La5Ni (space group P4/mmm) was studied in ML-DFT (r2SCAN), where its estimated band gap equals 0.00 eV.

a film of I-4 Ni3P(110) on Pm-3m Ti3AlC(100) was studied in ML-r2SCAN+rVV10 (remark: this method failed a lab check), where its work of separation equals 3.64 J/m².

Within ML-hybrid DFT (HSE06), hexagonal AlBe2MgP3 (space group P6_3) (remark: without LO-TO splitting) is found to have a highest zone-center phonon frequency of 583 cm-1.

Within ML-DFT (r2SCAN), tetragonal Cs2F5OTlZr (space group I4mm) is found to have a hole mass of 1.13 m_e.

Si0.92Al0.08O1.96 glass was studied in an ML model of a learned potential, where its density equals 2.20 g/cm³.

The (100) surface of Ca2Ga2Te5 (space group Pbca) was studied in ML-DFT (r2SCAN), where its ionization energy equals 5.15 eV.

the a-Al2O3/RhZn interface was studied in ML-DFT (r2SCAN) (remark: a learned potential made the glass; this method failed a lab check), where its effective work function equals 4.12 eV.

ML ZrSe3 on a VTe2 electrode was studied in ML-r2SCAN+rVV10 with HSE06 band edges (remark: this method failed a lab check), where its electron barrier equals 0.42 eV.